| Crystal | Symmetry | Functional | Remark | Result |
|---|---|---|---|---|
| NaCrF3 | C2/m | ML-DFT-r2SCAN | - | estimated bandgap 1.6 eV |
| orthorhombic barium metaniobate | Pbcn | ML-DFT-r2SCAN | - | orientation-averaged linear expansion coefficient α(300 K) 9 ppm/°C |
| (001) monoclinic Sn2InMg4AsO12 surface | C2/c | ML-DFT-r2SCAN | - | specific surface energy 1.3 J m-2 |
| BaHfxSn1−xO3 (x = 0.25)/barium stannate heterostructure (substrate: PrScO3(001)) | - | an ML model of a dielectric-dependent hybrid+SOC | this method failed a lab check | conduction band offset of BaSnO3 with respect to BaHf0.25Sn0.75O3 -1.4 eV |
| Ti2Ge4Bi2O11 | Immm | ML-GW (G0W0 from r2SCAN) | - | estimated bandgap 2.5 eV |
| a-Al2O3 with an Os3Sr overlayer | - | ML-DFT-r2SCAN | a learned potential made the glass; this method failed a lab check | effective workfunction Φ_eff 3.3 eV |
| a-(ZrO2)0.63(Nb2O5)0.274(B2O3)0.096 | - | ML-r2SCAN+rVV10 | a learned potential made the glass | mass density 4.7 g cm⁻³ |
| Fe51Ni37P12 metallic glass | - | ML-DFT-r2SCAN | a learned potential made the glass | mass density 7.8 g cm⁻³ |